Neural-network predictions for materials that may not exist

Q: What does ML-r2SCAN with HSE06 band edges give for TaCr2 on Cd2SeTe(001) (remark: this method failed a lab check)?
A: The electron injection barrier is 0.07 eV.